Learned estimates of DFT results (not first-principles results):

[ML-DFT-r2SCAN] Rh8Al2Te (100) [C2/m]: work function = 4.55 eV
[ML-DFT-r2SCAN] MnFeBi [P63/mmc], (10-13) surface: work function = 4.08 eV
[ML-DFT-PBEsol] Er2Sc6B (331) [Fm-3m]: work function = 3.35 eV
[ML-DFT-r2SCAN] VPdPt2 (100) [P4/mmm]: work function = 4.68 eV
[ML-DFT-r2SCAN] MnTiS4 (001) [P2/m]: work function = 6.00 eV
[ML-DFT-r2SCAN] TbCo3Be2 (0001) [P6/mmm]: work function = 3.75 eV
[ML-DFT-r2SCAN] TiVMn2As4 (120) [P2/m]: work function = 4.64 eV
[ML-DFT-r2SCAN] Ti2MnPt [Pmm2], (012) surface: work function = 3.96 eV